Values estimated by a neural network for real and hypothetical materials (not calculations)

With ML-DFT-r2SCAN, we obtain for PaTiMn<sub>2</sub>O<sub>8</sub> in No. 12 (remark: without LO-TO splitting) a highest optical phonon frequency at Γ of 771 cm⁻¹.
With ML-DFT-r2SCAN, we obtain for Na<sub>4</sub>P<sub>2</sub>S<sub>6</sub> in No. 12 (remark: without LO-TO splitting) a highest optical phonon frequency at Γ of 591 cm⁻¹.
With ML-r²SCANh, we obtain for SrFeO<sub>4</sub> in No. 88 (remark: without LO-TO splitting) a highest optical phonon frequency at Γ of 894 cm⁻¹.
Calculations on CoPd<sub>2</sub> in No. 96 with ML-DFT-r2SCAN (remark: without LO-TO splitting) yield a highest optical phonon frequency at Γ of 239 cm⁻¹.